Estimated by a model fitted to DFT

Crystal, Theory, Remark, Result
Pm-3m ruthenium aluminide (100)/Pnnm ruthenium diantimonide (110), surrogate r2SCAN+rVV10, this method failed a lab check: work of separation, separation work 3.65 J m⁻²
P2_1/c Pd7Se2 (001)/P4_2/mnm zinc fluoride (100), surrogate r2SCAN+rVV10, this method failed a lab check: work of separation, separation work 0.5 J m⁻²
Pnma Ru4Si3(001) on I4/mmm K2HgO2(001), surrogate r2SCAN+rVV10, this method failed a lab check: work of separation, separation work 1.42 J m⁻²
Pm-3m TmIn3 (100)/I-4 zinc thiogallate (100), surrogate r2SCAN+rVV10, this method failed a lab check: work of separation, separation work 1.21 J m⁻²
Al(111) on BeAl2O4(100) (olivine structure), surrogate r2SCAN+rVV10, this method failed a lab check: a work of adhesion's change between two substrates, ideal work of separation (W_sep) 1.43 J m⁻²
Pnma Ca3SiO (110)/P-3m1 thulium oxysulfide (0001), surrogate r2SCAN+rVV10, -, separation work 1.35 J m⁻²
Hf(0001) on Hf-ended SrHfO3(010) (orthorhombic perovskite structure), surrogate r2SCAN+rVV10, this method failed a lab check: a work of adhesion's change between two substrates, ideal work of separation (W_sep) 1.97 J m⁻²
P6_3/mmc osmium (10-11)/Pbcm lead(II) oxide (100), surrogate r2SCAN+rVV10, this method failed a lab check: work of separation, separation work 1.06 J m⁻²
Fdd2 platinum tetrafluoride (010)/P-4m2 HgCdTe2 (001) [zincblende (100)], surrogate r2SCAN+rVV10, -, separation work 0.51 J m⁻²
Pm-3m FeNi3 (100)/P-3m1 SrZn2P2 (0001), surrogate r2SCAN+rVV10, this method failed a lab check: work of separation, separation work 2.68 J m⁻²
P6/mmm LaZn5(0001) on P21/c MoO2(10-1), surrogate r2SCAN+rVV10, -, separation work 2.02 J m⁻²
Pmmn ruthenium diboride (100)/Fm-3m aluminum (100), surrogate r2SCAN+rVV10, -, separation work 2.78 J m⁻²
Im-3m cesium (110)/Pm-3m ScPd3 (100), surrogate r2SCAN+rVV10, -, separation work 1.25 J m⁻²
P2_13 cobalt monosilicide (100)/Pm-3m MgPd (110), surrogate r2SCAN+rVV10, -, separation work 2.72 J m⁻²
P6_3/mmc titanium (0001)/P4_132 Mo3Al2C (100), surrogate r2SCAN+rVV10, -, separation work 5.28 J m⁻²
Rh(111) on YSi(111) (CrB structure), surrogate r2SCAN+rVV10, "this method has passed no lab check, and failed one on pairs that react", ideal work of separation (W_sep) 3.92 J m⁻²
Pnma strontium hafnate (001)/Fm-3m lead sulfide (110), surrogate r2SCAN+rVV10, -, separation work 1.13 J m⁻²
P-6m2 zirconium monotelluride (10-10)/I4/mcm Zr2Ni (101), surrogate r2SCAN+rVV10, -, separation work 1.63 J m⁻²
P4/mmm MnGa(001) on Fm-3m PbS(100), surrogate r2SCAN+rVV10, this method failed a lab check: work of separation, separation work 1.84 J m⁻²
Im-3m vanadium (100)/F-43m titanium nickel tin (110), surrogate r2SCAN+rVV10, this method failed a lab check: work of separation, separation work 3.57 J m⁻²
P4/nmm zirconium monosulfide (001)/P6_3/mmc indium monoselenide (0001), surrogate r2SCAN+rVV10, this method failed a lab check: work of separation, separation work 0.46 J m⁻²
C2/m Ni3Sn4 (001)/Fm-3m rubidium fluoride (100), surrogate r2SCAN+rVV10, this method failed a lab check: work of separation, separation work 0.35 J m⁻²
Fm-3m magnesium silicide (110)/I-42m Cu2HgGeS4 (110), surrogate r2SCAN+rVV10, -, separation work 1.44 J m⁻²
P6_3/mmc technetium (0001)/P6_222 tantalum digermanide (0001), surrogate r2SCAN+rVV10, -, separation work 4.2 J m⁻²